Ga24Se76 glass | ML-r2SCAN+D3 (remark: a learned potential made the glass) | per-atom formation energy -0.28 eV atom⁻¹